A fitted model's guesses for possibly hypothetical materials

ML-r2SCAN run on LuHf2Hg5Pt4Rh2 (P4/mmm) finished: resistivity–mean free path product along the best axis = 14.3 ×10⁻¹⁶ Ω m²
ML-r2SCAN run on Lu4Zr10Ge2As9 (R3m) finished: resistivity–mean free path product along the best axis = 22.8 ×10⁻¹⁶ Ω m²
ML-r2SCAN run on Ni₂CuP (Cmcm, no. 63) finished: resistivity–mean free path product along the best axis = 9.7 ×10⁻¹⁶ Ω m²
ML-r2SCAN run on Ca₂Rh₃Zn₉ (C2/c, no. 15) finished: resistivity–mean free path product along the best axis = 13.5 ×10⁻¹⁶ Ω m²